Machine-learning estimates for real and hypothetical materials

When the (111) Ac$_{3}$Cu$_{4}$Ge$_{4}$ surface (P-4m2) is calculated with ML-DFT-r2SCAN, the work function is 3.38 eV.
We ran ML-r²SCAN+rVV10 on MgAl2Se4 (I-42m) and found that its predicted band gap is 2.62 eV.
We ran ML-r²SCAN+rVV10 on C5H10S2O7P2 (R3c) and found that its hole mass is 10.1 m_e.
We ran ML-DFT-r2SCAN on amorphous S$_{0.42}$Ge$_{0.4}$As$_{0.18}$ (remark: a learned potential made the glass) and found that its static dielectric constant is 14.7.
We ran ML-DFT-r2SCAN on Hf$_{2}$MoPt (Fm-3m) and found that its shear modulus is 92 GPa.
When Sr$_{4}$YBi$_{2}$AlO$_{12}$ (P2$_{1}$/c) is calculated with ML-r²SCAN+rVV10, the predicted band gap is 2.16 eV.
When Ba$_{2}$Pt(BO$_{3}$)$_{2}$ (R-3m) is calculated with ML-DFT-r2SCAN, the mean electron effective mass is 1.19 electron masses.
We ran ML-DFT-HSE06 on a missing In atom (V$_\text{In}$) in Ca$_{6}$Tl$_{6}$In$_{6}$Si$_{3}$Te$_{2}$Se$_{22}$ (I4/mcm) (remark: further charges may be stable) and found that its transition level above valence band (0/-1) is 0.26 eV.
We ran ML-DFT-r2SCAN on Sr$_{6}$Y$_{2}$Co$_{3}$Sn$_{3}$ (R-3m) and found that its formation energy is -0.32 eV per atom.
When a missing As atom (V$_\text{As}$) in GaB$_{4}$As$_{5}$ (I-4m2) is calculated with ML-DFT-HSE06 (remark: further charges may be stable), the transition level above valence band (+1/0) is 0.37 eV.
We ran ML-DFT-PBEsol on Ir$_{3}$Si$_{4}$ (Pnma) and found that its resistivity at 300 K is 41.0 μΩ cm.
We ran ML-DFT-r2SCAN on the (001) surface of Ge5AlP (P4/mmm) and found that its adsorption energy of OOH by r2SCAN is 3.10 eV.
We ran ML-DFT-HSE06 on RbLa(SeO$_{3}$)$_{2}$ (C2/c) and found that its predicted band gap is 5.53 eV.
We ran ML-r²SCAN+rVV10 with HSE06 band edges on the I4$_{1}$/amd tungsten monoboride (001)/Pnnm ruthenium diarsenide (101) contact, coincidence cell 2 (remark: this method failed a lab check) and found that its electron barrier is 0.32 eV.
When the (10-13) MnCoAs$_{2}$ surface (P-6m2) is calculated with ML-r²SCAN+rVV10, the work function is 4.72 eV.
We ran ML-DFT-r2SCAN on Si in dilute solid solution in face-centered cubic Pd and found that its heat of solution from its element is -1.83 eV.
When P2$_{1}$3 osmium monosilicide (100)/Fd-3m zinc aluminate (100) is calculated with ML-r²SCAN+rVV10 with HSE06 band edges, the valence offset (film less substrate) is 3.61 eV.
When SrO$_{3}$ (Aea2) is calculated with ML-r²SCANh, the electronic permittivity is 2.68.
We ran ML-DFT-r2SCAN on Ti3S8 (R-3) and found that its formation energy is -1.16 eV per atom.
When a neutral missing Pt atom (V$_\text{Pt}$) in MgPtGa (P-6m2) (Pt-rich regime) is calculated with ML-DFT-r2SCAN, the formation energy is 1.94 eV.
We ran ML-DFT-r2SCAN on the (11-21) Mn$_{7}$Cu$_{2}$Ni$_{9}$Ge$_{9}$B$_{3}$ surface (P-6) and found that its work function is 4.63 eV.
When Ca4Zn3Cu3Ni10 (P2) is calculated with ML-DFT-r2SCAN, the resistivity at 300 K is 21.2 μΩ cm.
When a CuAu(101)/niobium pentoxide (111) stack is calculated with ML-r²SCAN+rVV10 with HSE06 band edges, the electron barrier is 0.66 eV.
When CaMg$_{3}$Zn$_{8}$ (P3m1) is calculated with ML-DFT-r2SCAN, the bulk modulus is 69 GPa.